Ta₃Ru₂Pd [P4/mmm] by ML-r2SCAN => width of hyperbolic range 0.00 eV
lapieite (CuNiSbS₃), antimony monovacancy, in the growth limit that most favours this defect by ML-r²SCAN with HSE06 band edges (remark: further charges may be stable) => formation energy with Fermi level at valence band top (charge -1) 2.7 eV